ML-r2SCAN meta-GGA gives Zn4NF5 in Immm, no. 71 (remark: without LO-TO splitting) a highest phonon wavenumber at q = 0 (without LO–TO splitting) of 602 cm^-1.

ML-r2SCAN meta-GGA predicts that Sr3SO6 in Pmmm (remark: without LO-TO splitting) has a highest phonon wavenumber at q = 0 (without LO–TO splitting) of 919 cm^-1.

ML-r²SCAN+rVV10 gives CaP4H16B2 in C2/m, no. 12 (remark: without LO-TO splitting) a highest phonon wavenumber at q = 0 (without LO–TO splitting) of 2927 cm^-1.

ML-r²SCAN+U gives Bi2Mg8O11 in P2 (remark: without LO-TO splitting) a highest phonon wavenumber at q = 0 (without LO–TO splitting) of 650 cm^-1.

ML-r2SCAN meta-GGA gives Ni4Co2Ge3 in Pnma, no. 62 (remark: without LO-TO splitting) a highest phonon wavenumber at q = 0 (without LO–TO splitting) of 315 cm^-1.

ML-HSEsol predicts that Cu2Cs2TeS in Pmmn, no. 59 (remark: without LO-TO splitting) has a highest phonon wavenumber at q = 0 (without LO–TO splitting) of 375 cm^-1.

ML-HSE06 hybrid DFT gives TaAcO4 in P2/c, no. 13 (remark: without LO-TO splitting) a highest phonon wavenumber at q = 0 (without LO–TO splitting) of 815 cm^-1.

ML-r²SCAN+U+rVV10 predicts that Fe2F5 in C2/c (remark: without LO-TO splitting) has a highest phonon wavenumber at q = 0 (without LO–TO splitting) of 596 cm^-1.

ML-r2SCAN meta-GGA predicts that InAs4F13 in I-4, no. 82 (remark: without LO-TO splitting) has a highest phonon wavenumber at q = 0 (without LO–TO splitting) of 652 cm^-1.

ML-r²SCAN+U gives Mo5CuGdCs2O18 in P2/c, no. 13 (remark: without LO-TO splitting) a highest phonon wavenumber at q = 0 (without LO–TO splitting) of 969 cm^-1.

ML-r2SCAN meta-GGA gives BiTeO4 in Ama2 (remark: without LO-TO splitting) a highest phonon wavenumber at q = 0 (without LO–TO splitting) of 748 cm^-1.

ML-r2SCAN meta-GGA predicts that C11H14N4O2 in P1, no. 1 (remark: without LO-TO splitting) has a highest phonon wavenumber at q = 0 (without LO–TO splitting) of 3227 cm^-1.

ML-r2SCAN meta-GGA gives WHoB4 in Amm2, no. 38 (remark: without LO-TO splitting) a highest phonon wavenumber at q = 0 (without LO–TO splitting) of 938 cm^-1.

ML-PBEsol+U predicts that Ti3AlBiBa3O12 in R3m, no. 160 (remark: without LO-TO splitting) has a highest phonon wavenumber at q = 0 (without LO–TO splitting) of 802 cm^-1.

ML-r2SCAN meta-GGA gives WCa2N3 in P-1, no. 2 (remark: without LO-TO splitting) a highest phonon wavenumber at q = 0 (without LO–TO splitting) of 931 cm^-1.

ML-r²SCAN+rVV10 gives C3H6Cl4CuN2O in P21/c, no. 14 (remark: without LO-TO splitting) a highest phonon wavenumber at q = 0 (without LO–TO splitting) of 3700 cm^-1.

ML-HSE06 hybrid DFT predicts that BiCoCdTe in R3m, no. 160 (remark: without LO-TO splitting) has a highest phonon wavenumber at q = 0 (without LO–TO splitting) of 217 cm^-1.

ML-r2SCAN meta-GGA predicts that Ir7Si in P4/mmm (remark: without LO-TO splitting) has a highest phonon wavenumber at q = 0 (without LO–TO splitting) of 285 cm^-1.

ML-r²SCAN+rVV10 gives WSe2S6 in C2/m, no. 12 (remark: without LO-TO splitting) a highest phonon wavenumber at q = 0 (without LO–TO splitting) of 440 cm^-1.

ML-r2SCAN meta-GGA predicts that ZrN in Pm-3m (remark: without LO-TO splitting) has a highest phonon wavenumber at q = 0 (without LO–TO splitting) of 295 cm^-1.

ML-r²SCAN+rVV10 gives SnSbF5 in P-3m1, no. 164 (remark: without LO-TO splitting) a highest phonon wavenumber at q = 0 (without LO–TO splitting) of 535 cm^-1.

ML-r2SCAN meta-GGA predicts that Au28Mn8Ti2Hf in Pm, no. 6 (remark: without LO-TO splitting) has a highest phonon wavenumber at q = 0 (without LO–TO splitting) of 207 cm^-1.

ML-r2SCAN meta-GGA gives Cu2TiRuO6 in I4/m (remark: without LO-TO splitting) a highest phonon wavenumber at q = 0 (without LO–TO splitting) of 733 cm^-1.

ML-r²SCAN+rVV10 gives Sc2Na12TeSe7Cl2 in P63mc, no. 186 (remark: without LO-TO splitting) a highest phonon wavenumber at q = 0 (without LO–TO splitting) of 303 cm^-1.

ML-r2SCAN meta-GGA predicts that ScCuNSe in R-3m, no. 166 (remark: without LO-TO splitting) has a highest phonon wavenumber at q = 0 (without LO–TO splitting) of 576 cm^-1.

ML-r2SCAN meta-GGA gives CaZn2P2 in P-3m1 (remark: without LO-TO splitting) a highest phonon wavenumber at q = 0 (without LO–TO splitting) of 299 cm^-1.

ML-r²SCAN+rVV10 gives KInO2 in C2/c (remark: without LO-TO splitting) a highest phonon wavenumber at q = 0 (without LO–TO splitting) of 564 cm^-1.

ML-r²SCAN+U predicts that Pt3P2O8 in P21/c, no. 14 (remark: without LO-TO splitting) has a highest phonon wavenumber at q = 0 (without LO–TO splitting) of 1185 cm^-1.

ML-r2SCAN meta-GGA gives Ba4CN4 in Pnma, no. 62 (remark: without LO-TO splitting) a highest phonon wavenumber at q = 0 (without LO–TO splitting) of 1962 cm^-1.

ML-r²SCANh predicts that Tl2GeTe4 in P-1, no. 2 (remark: without LO-TO splitting) has a highest phonon wavenumber at q = 0 (without LO–TO splitting) of 242 cm^-1.

ML-r²SCANh gives AuPdCs2O4 in P-1, no. 2 (remark: without LO-TO splitting) a highest phonon wavenumber at q = 0 (without LO–TO splitting) of 670 cm^-1.

ML-r2SCAN meta-GGA predicts that ZrOSe in P213, no. 198 (remark: without LO-TO splitting) has a highest phonon wavenumber at q = 0 (without LO–TO splitting) of 523 cm^-1.